Estimated by a model fitted to DFT

ML-predicted r2SCAN+rVV10 predicts that a MgAl2Se4(0001)/InVO4(010) junction has a work of interfacial separation of 0.3 J/m^2.